{"compound": "TiTa2O7", "space_group": "P21/c, #14", "method": "ML-r2SCAN+rVV10", "hole mass [m_e]": 3.8}